# Neural-network predictions for real and hypothetical materials

At the ML-r²SCAN+rVV10 level, P13H9N2O3ReMo (P-1) shows an energy spacing of the two uppermost valence bands of 0.078 eV.
At the ML-r²SCAN+rVV10 level, MnP2O8 (P-4n2, tetragonal) shows an energy spacing of the two uppermost valence bands of 0.001 eV.
According to ML-r²SCAN+rVV10, CsKTl2Cl4 (P2/m) has an energy spacing of the two uppermost valence bands of 0.353 eV.
At the ML-r²SCAN level, SbAsSClOF (P4/nmm, tetragonal) shows an energy spacing of the two uppermost valence bands of 0.009 eV.
At the ML-r²SCAN level, LuYCS (P6_3mc, hexagonal) shows an energy spacing of the two uppermost valence bands of 0.000 eV.
At the ML-r²SCAN level, Ca2PdZrO6 (P21/c) shows an energy spacing of the two uppermost valence bands of 0.000 eV.
At the ML-r²SCAN+rVV10 level, CeAgTlCl6 (P-31c, trigonal) shows an energy spacing of the two uppermost valence bands of 0.004 eV.
According to ML-r²SCAN+rVV10, LaAl2Rb3Te6 (Pmm2, orthorhombic) has an energy spacing of the two uppermost valence bands of 0.050 eV.